orthorhombic Ni₂Si(100) on cubic MgRh₂O₄(100); ML-r²SCAN+rVV10 (remark: this method failed a lab check); work per unit area to separate the interface into two free surfaces: 3.5 J m-2
A15 Nb₃Te(100) on hexagonal WB₂(0001), lattice match 2; ML-r²SCAN+rVV10 (remark: this method failed a lab check); work per unit area to separate the interface into two free surfaces: 4.6 J m-2
Cmcm CaPtO3(010) on Pa-3 RuSe2(100); ML-r²SCAN+rVV10 (remark: this method failed a lab check); work per unit area to separate the interface into two free surfaces: 1.3 J m-2
B2 LiTl(110) on tetragonal KN₃(100); ML-r²SCAN+rVV10 (remark: this method failed a lab check); work per unit area to separate the interface into two free surfaces: 0.4 J m-2